# Learned estimates of DFT results for possibly hypothetical materials

Within ML-r²SCAN+rVV10, MgHfP₂ [P4/mmm, No. 123] is found to have an average elastic wave velocity v_m of 3.8 km/s.
Within ML-r²SCAN, HfCr₂Al₅ [I4/mmm, No. 139] is found to have an average elastic wave velocity v_m of 4.3 km/s.
Within ML-r²SCAN, LaCd₂P₂ [I4/mmm, No. 139] is found to have an average elastic wave velocity v_m of 2.4 km/s.
Within ML-r²SCAN, Cs₈Au₅H [I-4, No. 82] is found to have an average elastic wave velocity v_m of 1.09 km/s.
CaSc₂Si₃ [P4/mmm, No. 123] was studied in ML-r²SCAN, where its average elastic wave velocity v_m equals 4.4 km/s.
Within ML-r²SCAN+rVV10, CuBiTe [C2/m, No. 12] is found to have an average elastic wave velocity v_m of 1.4 km/s.
Zr₄CrS₄ [I4/m, No. 87] was studied in ML-r²SCAN, where its average elastic wave velocity v_m equals 3.4 km/s.
CoGaCOF₄ [P-1, No. 2] was studied in ML-r²SCAN+rVV10, where its average elastic wave velocity v_m equals 2.4 km/s.
Within ML-r²SCAN, ScNb₃B₈ [P6/mmm, No. 191] is found to have an average elastic wave velocity v_m of 6.7 km/s.
Within ML-r²SCAN, MgNi₄Sr₃ [Pm, No. 6] is found to have an average elastic wave velocity v_m of 2.3 km/s.
In32BP31 [P-43m] was studied in ML-r²SCAN+rVV10, where its average elastic wave velocity v_m equals 2.9 km/s.
La₆CdNi₄As₄ [P3m1, No. 156] was studied in ML-r²SCAN+rVV10, where its average elastic wave velocity v_m equals 2.4 km/s.